Estimates, from a fitted model

Hi all, just a reminder that the ML-estimated C_12 of MnSi2 is 95 GPa.